# Approximate values from a learned model for real and hypothetical materials (not simulated directly)

We ran ML-r2SCAN on Ga2FeCoNi [#10] and found that its largest local spin moment inside an integration sphere is 2.7 μB.